Im-3m Nb(110) on Fm-3m TaN(100), fit 2
functional: ML-r2SCAN+rVV10
Φ(Nb) − Φ(TaN): 1.65 eV